Machine-learning estimates, not calculations

{"formula": "cubic CeO2 (111) on top of cubic ZnFe2O4 (111)", "xc": "surrogate r2SCAN+rVV10", "work of separation [J/m²]": 1.1}
{"formula": "Pnma Pt2Ge3(001) on Cmc21 Cs2S3(110)", "xc": "surrogate r2SCAN+rVV10", "remark": "this method failed a lab check: work of separation", "work of separation [J/m²]": 0.58}
{"formula": "rhombohedral PtCoO2 (0001) on top of trigonal GaPO4 (0001)", "xc": "surrogate r2SCAN+rVV10", "remark": "this method failed a lab check: work of separation", "work of separation [J/m²]": 2.99}
{"formula": "Fm-3m Rh(100) on P63/mmc Ti(10-10)", "xc": "surrogate r2SCAN+rVV10", "work of separation [J/m²]": 6.27}
{"formula": "rhombohedral PtCoO2 (01-12) on top of cubic Rh (111)", "xc": "surrogate r2SCAN+rVV10", "work of separation [J/m²]": 2.93}
{"formula": "orthorhombic CsCuO (110) on top of cubic CdTe (110)", "xc": "surrogate r2SCAN+rVV10", "work of separation [J/m²]": 0.24}
{"formula": "trigonal Ti2O (0001) on top of orthorhombic Ag2SO4 (001)", "xc": "surrogate r2SCAN+rVV10", "remark": "this method failed a lab check: work of separation", "work of separation [J/m²]": 3.18}
{"formula": "cubic TmIn3 (100) on top of orthorhombic LaRh (010)", "xc": "surrogate r2SCAN+rVV10", "work of separation [J/m²]": 1.89}
{"formula": "cubic Co (111) on top of cubic LiCl (100)", "xc": "surrogate r2SCAN+rVV10", "remark": "this method failed a lab check: work of separation", "work of separation [J/m²]": 0.35}
{"formula": "Fm-3m ScSb(100) on Fm-3m Al(111)", "xc": "surrogate r2SCAN+rVV10", "work of separation [J/m²]": 1.08}
{"formula": "orthorhombic Hf3AlN (021) on top of cubic HfRu (110)", "xc": "surrogate r2SCAN+rVV10", "work of separation [J/m²]": 4.18}
{"formula": "delafossite-structured PdCoO2 (01−12) covered by Bi (0001)", "xc": "surrogate r2SCAN+rVV10", "remark": "this method has passed no lab check, and failed one on pairs that react", "work of separation [J/m²]": 0.76}
{"formula": "cubic TiC (100) on top of cubic RuAl (110)", "xc": "surrogate r2SCAN+rVV10", "work of separation [J/m²]": 3.51}
{"formula": "cubic MgRh2O4 (110) on top of rhombohedral CsGeI3 (11-20)", "xc": "surrogate r2SCAN+rVV10", "work of separation [J/m²]": 2}
{"formula": "rhombohedral Bi (0001) on top of hexagonal Ru (0001)", "xc": "surrogate r2SCAN+rVV10", "work of separation [J/m²]": 1.6}
{"formula": "P42/mnm TaO2(110) on P4/nmm LaOBr(001)", "xc": "surrogate r2SCAN+rVV10", "remark": "this method failed a lab check: work of separation", "work of separation [J/m²]": 0.58}
{"formula": "orthorhombic CuTe (001) on top of cubic ZnTe (110)", "xc": "surrogate r2SCAN+rVV10", "remark": "this method failed a lab check: work of separation", "work of separation [J/m²]": 0.18}
{"formula": "cubic PaN (111) on top of cubic LaZn (111)", "xc": "surrogate r2SCAN+rVV10", "work of separation [J/m²]": 2.2}
{"formula": "P-6m2 NbN(10-10) on I4/mmm Y2BiO2(103)", "xc": "surrogate r2SCAN+rVV10", "work of separation [J/m²]": 1.37}
{"formula": "Pm-3m K3OI(110) on Pnma BaI2(100)", "xc": "surrogate r2SCAN+rVV10", "work of separation [J/m²]": 0.25}
{"formula": "P63/mmc TiSe(10-10) on Pm-3m HfRu(110)", "xc": "surrogate r2SCAN+rVV10", "work of separation [J/m²]": 2.26}
{"formula": "Fddd TiSi2(001) on P6222 NbSi2(0001)", "xc": "surrogate r2SCAN+rVV10", "work of separation [J/m²]": 4.73}
{"formula": "Fm-3m PtSn2(111) on P6/mmm TiB2(0001)", "xc": "surrogate r2SCAN+rVV10", "work of separation [J/m²]": 3.2}
{"formula": "Fm-3m TiN(100) on Ia-3d Gd3Ga5O12(110)", "xc": "surrogate r2SCAN+rVV10", "remark": "this method failed a lab check: work of separation", "work of separation [J/m²]": 1.69}
{"formula": "cubic Nb3Pt (111) on top of cubic RbI (100)", "xc": "surrogate r2SCAN+rVV10", "remark": "this method failed a lab check: work of separation", "work of separation [J/m²]": 0.65}
{"formula": "tugarinovite-structured MoO2 (010) covered by Sr (001)", "xc": "surrogate r2SCAN+rVV10", "remark": "this method has passed no lab check, and failed one on pairs that react", "work of separation [J/m²]": 2.25}
{"formula": "zircon-structured YPO4 (100) covered by Cu3Au (111)", "xc": "surrogate r2SCAN+rVV10", "remark": "this method failed a lab check: a work of adhesion's change between two substrates", "work of separation [J/m²]": 0.73}
{"formula": "tetragonal ZrAl3 (001) on top of tetragonal LaSF (101)", "xc": "surrogate r2SCAN+rVV10", "remark": "this method failed a lab check: work of separation", "work of separation [J/m²]": 1.22}
{"formula": "Pnma Cr3C2(001) on Pbcn CaNb2O6(100)", "xc": "surrogate r2SCAN+rVV10", "remark": "this method failed a lab check: work of separation", "work of separation [J/m²]": 0.87}
{"formula": "monoclinic NbSb2 (001) on top of hexagonal Ti5Si3 (10-10)", "xc": "surrogate r2SCAN+rVV10", "work of separation [J/m²]": 3.31}
{"formula": "cubic V3Sn (110) on top of cubic FeRh (110)", "xc": "surrogate r2SCAN+rVV10", "work of separation [J/m²]": 4.73}
{"formula": "cubic DyH2 (110) on top of cubic BaSnO3 (110)", "xc": "surrogate r2SCAN+rVV10", "remark": "this method failed a lab check: work of separation", "work of separation [J/m²]": 2.15}